# Machine-learning estimates for known or invented materials (not simulated directly)

## non-crystalline (ZrO2)0.98(Nb2O5)0.02
ML-r2SCAN with HSE06's shift results
remark: a learned potential made the glass; this method failed a lab check
estimated Tauc gap: 4.78 eV

## non-crystalline Si33Te11S56 (at.%)
ML-r2SCAN with HSE06's shift results
remark: a learned potential made the glass; this method failed a lab check
estimated Tauc gap: 2.41 eV

## non-crystalline Zr0.62Sr0.28Si0.1O1.428N0.195
ML-r2SCAN with HSE06's shift results
remark: a learned potential made the glass; this method failed a lab check
estimated Tauc gap: 4.12 eV

## non-crystalline (La2O3)0.854(Y2O3)0.087(HfO2)0.058
ML-r2SCAN with HSE06's shift results
remark: a learned potential made the glass; this method failed a lab check
estimated Tauc gap: 4.91 eV

## non-crystalline (Ta2O5)0.407(Y2O3)0.361(Al2O3)0.083(HfO2)0.148
ML-r2SCAN with HSE06's shift results
remark: a learned potential made the glass; this method failed a lab check
estimated Tauc gap: 4.98 eV

## non-crystalline (SnO2)0.565(PbO)0.348(Nb2O5)0.087
ML-r2SCAN with HSE06's shift results
remark: a learned potential made the glass; this method failed a lab check
estimated Tauc gap: 3.29 eV

## non-crystalline (La2O3)0.308(SiO2)0.496(Ga2O3)0.195
ML-r2SCAN with HSE06's shift results
remark: a learned potential made the glass; this method failed a lab check
estimated Tauc gap: 5.67 eV

## non-crystalline (TeO2)0.52(ZrO2)0.3(SiO2)0.18
ML-r2SCAN with HSE06's shift results
remark: a learned potential made the glass; this method failed a lab check
estimated Tauc gap: 3.90 eV

## non-crystalline Ba14Se44S42 (at.%)
ML-r2SCAN with HSE06's shift results
remark: a learned potential made the glass; this method failed a lab check
estimated Tauc gap: 1.80 eV

## amorphous Ta56Nb24Ti11Zr9 oxide
ML-r2SCAN with HSE06's shift results
remark: a learned potential made the glass; this method failed a lab check
estimated Tauc gap: 4.35 eV

## non-crystalline W30Al19As5Sb46 (at.%)
ML-r2SCAN with HSE06's shift results
remark: a learned potential made the glass; this method failed a lab check
estimated Tauc gap: 1.49 eV

## non-crystalline Ga9Sb24Te17Se50 (at.%)
ML-r2SCAN with HSE06's shift results
remark: a learned potential made the glass; this method failed a lab check
estimated Tauc gap: 1.12 eV

## amorphous Zr65Hf28Ta7 oxide
ML-r2SCAN with HSE06's shift results
remark: a learned potential made the glass; this method failed a lab check
estimated Tauc gap: 5.03 eV

## non-crystalline (TiO2)0.646(B2O3)0.266(SrO)0.089
ML-r2SCAN with HSE06's shift results
remark: a learned potential made the glass; this method failed a lab check
estimated Tauc gap: 4.23 eV

## amorphous Ta44B34Y22 oxide
ML-r2SCAN with HSE06's shift results
remark: a learned potential made the glass; this method failed a lab check
estimated Tauc gap: 4.98 eV

## amorphous Nb79Sb15Ni6 oxide
ML-r2SCAN with HSE06's shift results
remark: a learned potential made the glass; this method failed a lab check
estimated Tauc gap: 4.07 eV

## non-crystalline (TiO2)0.814(Ta2O5)0.13(SiO2)0.056
ML-r2SCAN with HSE06's shift results
remark: a learned potential made the glass; this method failed a lab check
estimated Tauc gap: 4.14 eV

## non-crystalline (Ta2O5)0.88(Ga2O3)0.12
ML-r2SCAN with HSE06's shift results
remark: a learned potential made the glass; this method failed a lab check
estimated Tauc gap: 4.71 eV

## amorphous Ge22S38Te40
ML-r2SCAN with HSE06's shift results
remark: a learned potential made the glass; this method failed a lab check
estimated Tauc gap: 0.98 eV

## non-crystalline (HfO2)0.619(Al2O3)0.19(SiO2)0.19
ML-r2SCAN with HSE06's shift results
remark: a learned potential made the glass; this method failed a lab check
estimated Tauc gap: 5.79 eV

## non-crystalline Ba20Ag6S74 (at.%)
ML-r2SCAN with HSE06's shift results
remark: a learned potential made the glass; this method failed a lab check
estimated Tauc gap: 2.14 eV

## non-crystalline (HfO2)0.865(Al2O3)0.081(ZrO2)0.054
ML-r2SCAN with HSE06's shift results
remark: a learned potential made the glass; this method failed a lab check
estimated Tauc gap: 5.47 eV

## non-crystalline Pb11Sb55Te34 (at.%)
ML-r2SCAN with HSE06's shift results
remark: a learned potential made the glass; this method failed a lab check
estimated Tauc gap: 0.35 eV

## non-crystalline In24Ge20Se56 (at.%)
ML-r2SCAN with HSE06's shift results
remark: a learned potential made the glass; this method failed a lab check
estimated Tauc gap: 1.07 eV

## non-crystalline (TeO2)0.491(TiO2)0.282(Bi2O3)0.141(Al2O3)0.086
ML-r2SCAN with HSE06's shift results
remark: a learned potential made the glass; this method failed a lab check
estimated Tauc gap: 3.69 eV

## amorphous Si39Hf22Y19Al20 oxide
ML-r2SCAN with HSE06's shift results
remark: a learned potential made the glass; this method failed a lab check
estimated Tauc gap: 6.12 eV

## non-crystalline (SnO2)0.521(ZnO)0.415(In2O3)0.064
ML-r2SCAN with HSE06's shift results
remark: a learned potential made the glass; this method failed a lab check
estimated Tauc gap: 2.13 eV

## non-crystalline (La2O3)0.395(Al2O3)0.36(ZrO2)0.246
ML-r2SCAN with HSE06's shift results
remark: a learned potential made the glass; this method failed a lab check
estimated Tauc gap: 5.53 eV

## a-Hf62Ga38 (at.%)
ML-r2SCAN with HSE06's shift results
remark: a learned potential made the glass; this method failed a lab check
estimated Tauc gap: 2.66 eV

## amorphous Ba85Y9Si6 oxide
ML-r2SCAN with HSE06's shift results
remark: a learned potential made the glass; this method failed a lab check
estimated Tauc gap: 3.74 eV

## non-crystalline Ge28Si5Te20Se47 (at.%)
ML-r2SCAN with HSE06's shift results
remark: a learned potential made the glass; this method failed a lab check
estimated Tauc gap: 1.07 eV

## non-crystalline In37As24Se39 (at.%)
ML-r2SCAN with HSE06's shift results
remark: a learned potential made the glass; this method failed a lab check
estimated Tauc gap: 0.82 eV